Estimates, from a fitted model

Each compound, then its ML-estimated electron effective mass [m0]
Sr0.97La0.03ZrO3 [No. 62] = 0.88
Tb2HgTe4 = 0.175
germanium antimonide = 0.199
Y1.7Mn0.045Cd1.15Sn0.105O4 = 0.59
Pb0.4Sn0.6Se [Fm-3m] = 0.053
Ba0.6Te0.4Se [No. 225] = 0.458
TiBiSbO6 = 0.86
Ba3As0.05P1.95 = 0.55
MoNa4Te3O11 = 3.61